Estimates, from a fitted model

# ML-estimated transverse sound velocity [km s⁻¹]; ML-estimated formation enthalpy [eV per atom]
LuCo0.03Ni0.97Sb: 2.57 -0.91
Fe0.9336Mn0.0094O: 3.04 -1.45
ZrFeF: 3.16 -1.66
Mg2Si0.49Sn0.5Bi0.0099Tl0.0001: 3.64 -0.24
Nd0.03Tm0.97: 1.79 -0.08
ScI3: 1.46 -1.40
Ga2(FeSi)3: 3.96 -0.31
Ca3Cr2Ge2.46Si0.54O12: 4.29 -2.72
Sr3TiBr10: 1.56 -2.05
Ru3C: 3.38 0.07
Ba7H12Br2 (P-6): 1.99 -0.95
Ho6Cd3SiGe7: 2.46 -0.69
Zr0.98Hf0.02C0.96: 5.01 -1.07
Mg5Si4H2O14: 4.94 -2.96
V3O2: 4.07 -1.77
ZrNi0.03Ru0.97Co: 2.80 -0.43